Estimates for ideal, clean interfaces

Cmmm BiTi8O7(010) on Pm-3m HoRh(110) was studied in estimated r2SCAN+rVV10, where its interface separation energy equals 2.1 J m-2.
P6/mmm NbB2(10-11) on P63/mmc Nb2GaC(0001) was studied in estimated r2SCAN+rVV10, where its interface separation energy equals 4.6 J m-2.
Within estimated r2SCAN+rVV10, P6/mmm VB2(10-11) on P-3m1 MgCl2(0001) (remark: this method failed a lab check: work of separation) is found to have an interface separation energy of 0.3 J m-2.
Within estimated r2SCAN+rVV10, FePt(001) on top of Er(10-11) is found to have an interface separation energy of 4.2 J m-2.
Fd-3m NdMg2(111) on Pm-3m TiRe(100) was studied in estimated r2SCAN+rVV10, where its interface separation energy equals 3.7 J m-2.
Within estimated r2SCAN+rVV10, YAg(110) on top of PtCoO2(01-12) is found to have an interface separation energy of 3.3 J m-2.
Within estimated r2SCAN+rVV10, Fm-3m Cu(110) on P63/mmc LaSeF(0001) (remark: this method failed a lab check: work of separation) is found to have an interface separation energy of 1 J m-2.
BiI3(01-12) on top of Li3P(10-10) was studied in estimated r2SCAN+rVV10, where its interface separation energy equals 0.8 J m-2.
Within estimated r2SCAN+rVV10, Zr(0001) deposited on MgF2(101) (remark: this method failed a lab check: a work of adhesion's change between two substrates) is found to have a work of interfacial separation per unit area of 1.2 J m-2.
HgCdO2(11-1) on top of ZrS3(001) was studied in estimated r2SCAN+rVV10, where its interface separation energy equals 0.4 J m-2.
Within estimated r2SCAN+rVV10, Amm2 KNbO3(010) on P21/c LaTaO4(100) is found to have an interface separation energy of 1.2 J m-2.
IrO2(101) on top of MgBe2N2(10-11) was studied in estimated r2SCAN+rVV10 (remark: this method failed a lab check: work of separation), where its interface separation energy equals 1.6 J m-2.